README: all listed values are machine-learned estimates of what the stated method would give and should not be cited as calculations or measurements. Some random noise has been added.

Turning to a vacancy of Si next to Sr on Si's site in 4H-SiC (P63mc), the ML-HSE06 hybrid DFT pair binding energy for neutral defects (energy released on pairing) amounts to about 1.9 eV.
Within the ML-HSE06 hybrid DFT approximation, the binding energy (neutral defects, positive means attraction) for interstitial F next to interstitial O in ZnTe (F-43m) takes the value about 1.4 eV.
The ML-r2SCAN meta-GGA data give the interface segregation energy for the Bi-on-Si substitution at the Si(111) face beneath a layer of Mo3Si (A15) (remark: an idealized interface) as -0.5 eV.
As for the S-W pair (S_Ge–W_Ge) in diamond-cubic germanium, the binding energy E_b (isolated defects minus complex) for neutral defects with ML-HSE06 hybrid DFT comes out at 2.1 eV.
Q: What is the ML-r2SCAN+rVV10 relaxed separation energy per unit area for an interface holding 3.8 atoms of F per square nanometre between Cu(001) and WC-ended W2C(110) (remark: this method has passed no lab check, and failed one on pairs that react)? A: about 2.0 J/m².
Property: pairing energy (neutral defects, positive if bound); system: a defect pair of a substitutional zinc impurity and an interstitial silver atom in Si; ML-HSE06 hybrid DFT value: 2.02 eV.
The entry for a substitutional Zn atom at an interface site in the GdSi (FeB type)/Si(110) stack (remark: an idealized interface) records the ML-r2SCAN meta-GGA bulk-to-interface segregation energy as -2.42 eV.
Using ML-r2SCAN meta-GGA, we find that the work of separation (relaxed separated slabs minus the joined interface, per unit area, with the impurity on its preferred side) for Cr(110) deposited over Zr at a dose of 1.4e14 cm^-2 on TaN-ended ε-TaN-structured TaN(11-21) (remark: not checked against measurements) is 3.68 J/m².
[ML-r2SCAN meta-GGA] The segregation energy (final minus initial energy as the dopant leaves the semiconductor interior for the best interface site) for interstitial S in the interfacial region of Nb3Ge/Ge(110) (remark: an idealized interface) is -1.91 eV.
At the ML-r2SCAN+rVV10 level, the interfacial work of separation for the In(101)/NaF(001) boundary decorated with an amount of S equivalent to 0.92 ML (remark: this method failed a lab check: a work of adhesion's change between two substrates) is 0.38 J/m².
According to ML-r2SCAN meta-GGA, the work of separation (relaxed separated slabs minus the joined interface, per unit area, with the impurity on its preferred side) for Ag(001)/MgF2(110) with a sheet density of 1.0e15 H atoms per cm² between film and substrate (remark: not checked against measurements) equals about 0.2 J/m².
The ML-r2SCAN meta-GGA number for the solute segregation energy (energy with the dopant at its preferred interface site less that with it in the semiconductor) of Ga on the Si sublattice at the Si(001) face beneath a layer of Ti2AlN (remark: an idealized interface) is about -0.95 eV.
Here the Eb for neutral pair from neutral constituents (energy cost of separating the pair) for a complex of a missing Zn atom and Zn-site Nb in zinc monoxide (ZnO) is given by ML-HSE06 hybrid DFT as 4.36 eV.
